ML-r2SCAN predicts that HfNbSnB (P-3m1) has an imaginary part of the interband dielectric function at 1.25 eV of 24.2.

ML-r2SCAN gives CaCu6Al6 (Immm) an imaginary part of the interband dielectric function at 1.25 eV of 30.7.

ML-r2SCAN gives Ca16Ag4Pt15Rh5 (C2) an imaginary part of the interband dielectric function at 1.25 eV of 29.2.

ML-r2SCAN+rVV10 gives Cr3Fe2Mo3P5W2 (C2/m) an imaginary part of the interband dielectric function at 1.25 eV of 39.6.

ML-r2SCAN predicts that NdMg2P2 (P-3m1) has an imaginary part of the interband dielectric function at 1.25 eV of 2.91.

ML-r2SCAN gives Sc4Pd3Ag (P4/mmm) an imaginary part of the interband dielectric function at 1.25 eV of 7.8.

ML-r2SCAN gives BaNiSi2 (R-3m) an imaginary part of the interband dielectric function at 1.25 eV of 11.6.

ML-r2SCAN predicts that Ti2AuAl3 (P6_3/mmc) has an imaginary part of the interband dielectric function at 1.25 eV of 28.2.